Machine-learning estimates for real and hypothetical materials (not first-principles results):

C8H19N3O2SSn2 in P-1 by ML-r²SCAN+rVV10 -> m_e* 2.60 m0
Ta3Sn on ZnO(10-10) by ML-r²SCAN with HSE06 band edges (remark: this method failed a lab check) -> n-type Schottky barrier height -0.14 eV